ML-r2SCAN+rVV10 predicts that KH6Au7 (space group C2/m) has a bulk modulus of 60 GPa. ML-DFT (r2SCAN) predicts that Mg4Al3Ag (space group #166) has a bulk modulus of 60 GPa. ML-r2SCAN+rVV10 predicts that Cs3Sc8Ti7Bi7Te6 (space group P-6m2) has a bulk modulus of 44.6 GPa. ML-DFT (r2SCAN) gives Sr8GaAl2 (space group #12) a bulk modulus of 20.2 GPa.